Machine-learning estimates, not calculations

Calculations on Fm-3m Rb2Se(110) on Pnma Sb2S3(100) with ML-predicted r2SCAN+rVV10 yield a work of interfacial separation of 0.49 J m-2. With ML-predicted r2SCAN+rVV10, we obtain for the body-centered tetragonal Pa(110)/cubic Cs2GeF6(111) interface (remark: this method failed a lab check: work of separation) a work of interfacial separation of 1.23 J m-2.